Task: estimate the ML-RPBE result for a (111)-oriented surface of MnRuBa4 [F-43m].
Answer: adsorption energy of N by RPBE -0.9 eV

Q: What does ML-r²SCAN give for a (0001)-oriented surface of ScFe6Al6 [P6/mmm]?
A: The adsorption energy of Cl by r2SCAN is -1.9 eV.

Task: estimate the ML-BEEF-vdW, on RPBE's structures result for a (10-10)-oriented surface of La5CrPb3 [P6_3/mcm].
Answer: adsorption energy of H by BEEF-vdW -0.7 eV

Q: What does ML-r²SCAN give for a (311)-oriented surface of Ba10In6Ga5Au9 [Fmmm]?
A: The adsorption energy of NH3 by r2SCAN is -0.8 eV.